formula	symmetry	case	method	remark	result
V4Nb3Ge	P4/mmm	-	ML-r2SCAN	-	shear elastic modulus 54 GPa
In0.5625Al0.4375As0.4375P0.5625/In0.5625Al0.4375As heterostructure on a (001) InP substrate	-	-	ML-HSE06 + SOC	this method failed a lab check	ΔEc (In0.5625Al0.4375As relative to In0.5625Al0.4375As0.4375P0.5625) -0.24 eV
In2MgSiN4	I-42m	substitutional Ni on the In site	ML-HSE06	further charges may be stable	transition level ε(0/1−) measured from the VBM 1.49 eV
MoRh3 on AlN(000-1)	-	-	ML-r2SCAN	-	areal energy density of the interface 2.28 J m-2
TaNaN2	P4_12_12	-	ML-HSE06	-	predicted VBM–CBM gap 3.29 eV
1L h-BN supported on TaS2	-	-	ML-r²SCAN+rVV10	-	work per unit area to rigidly separate the interface 0.28 J m-2
CaSr4Ag3	I4/mmm	-	ML-r2SCAN	-	predicted VBM–CBM gap 0.00 eV
Nb3MoO4	P-6m2	-	ML-r2SCAN	-	bulk resistivity at room temperature 32.4 uOhm cm